Estimated by a model fitted to DFT

* β-Si3N4, Na_Si substitution beside Mg at a Si site: ML-predicted HSE06 (remark: shallow levels aren't counted) energy of the 0/-1 transition below the conduction band bottom 4.53 eV
* BN [F-43m], nearest-neighbor pair of interstitial F and Br in place of one N atom: estimated HSE06 neutral binding energy 4.98 eV
* beta-Ga2O3 [C2/m], P on O's site next to Te on O's site: estimated HSE06 (remark: shallow levels aren't counted) transition level below conduction band (+3/+1) 2.38 eV
* silicon, Lu substituting for Si paired with a Cu atom at an interstitial site: estimated HSE06 complex binding energy for total charge +1 0.58 eV
* InGaZnO4 [P2/m], nearest-neighbor pair of a Zr_In substitution and As replacing an O atom, an ordered alloy: estimated HSE06 binding energy (positive if they attract) (Fermi level at the conduction band's bottom) 0.46 eV
* SiGe, interstitial Ni in charge state +1, ordered zinc-blende: surrogate HSE06 migration enthalpy 0.36 eV
* AlN [P63mc], Ta migration by the interstitial mechanism, wurtzite, charge 0: ML-estimated HSE06 kinetic barrier to long-range diffusion 1.61 eV
* GaN [P63mc], interstitial titanium diffusion, wurtzite, charge +4: ML-predicted r2SCAN activation energy for migration 1.75 eV
* HfZrO4 [Pc], complex of a Ba_Zr substitution and Y substituting for Zr, an ordered alloy: ML-predicted HSE06 (remark: shallow levels aren't counted) CBM-referenced depth of ε(+1/0) 4.93 eV
* zinc-blende GaAs [F-43m], complex of substitutional Si on the As sublattice and Te in place of one As atom: ML-HSE06 binding energy in the neutral charge state 1.63 eV
* monoclinic ZrO2, O interstitial beside N at an O site: estimated HSE06 (remark: shallow levels aren't counted) charge transition level (+5/+3) below the conduction band minimum 4.39 eV
* quartz (SiO2) [P3221], As_Si substitution paired with interstitial potassium: ML-HSE06 binding energy (positive if they attract) (As_Si(-1) + K_i(+1) → As_Si–K_i(0)) 1.72 eV
* CuAu-type InGaAs2, single Ti atom replacing In as a nearest neighbour of Mo at a site normally held by Ga, an ordered alloy: ML-predicted HSE06 binding energy (positive if they attract) (Fermi level at mid-gap) -0.14 eV
* monoclinic HfO2, Ti in place of one Hf atom beside Ta replacing a Hf atom: ML-predicted HSE06 neutral-state association energy 1.16 eV
* bixbyite In2O3 [Ia-3], S occupying one O site paired with substitutional C on the In site at nearest-neighbour distance: ML-estimated HSE06 association energy for C_In(+1) + S_O(+2) → C_In–S_O(+3) 1.5 eV
* bixbyite Sc2O3, Mg on Sc's site next to interstitial Cl: ML-predicted HSE06 (remark: shallow levels aren't counted) E_C − ε(0/-1) 2.33 eV
* anatase TiO2 [I41/amd], F-on-O substitution adjacent to a single P atom replacing Ti: estimated HSE06 energy lowering upon pairing, F_O(+1) + P_Ti(-1) → F_O–P_Ti(0) 0.28 eV
* bulk 2H-MoS2, +1 state of diffusing Cl interstitials: ML-HSE06 activation energy for migration 0.78 eV
* WSe2 [P63/mmc], migration of interstitial Pt, bulk 2H, charge 0: ML-predicted HSE06 migration barrier 1.26 eV
* quartz-type GeO2, N occupying one O site next to Li at a site normally held by Ge: surrogate HSE06 (remark: shallow levels aren't counted) distance of the -1/-2 level below the conduction band 1.46 eV
* Ag, As substituting Ag and migrating via a Ag vacancy, fcc: surrogate r2SCAN hopping barrier for long-range diffusion 0.51 eV
* 4H-SiC, Au_Si-Sn_Si complex: surrogate HSE06 binding energy (positive if they attract) (Au_Si(0) + Sn_Si(0) → Au_Si–Sn_Si(0)) 0.02 eV
* θ-Al2O3, Ti on Al's site next to interstitial Cu: ML-estimated HSE06 (remark: shallow levels aren't counted) ε(0/-1) referenced to the valence band edge 6.43 eV
* Y2O3 [Ia-3], +2 state of S on the O site paired with a O vacancy, bixbyite: surrogate r2SCAN migration barrier 1.88 eV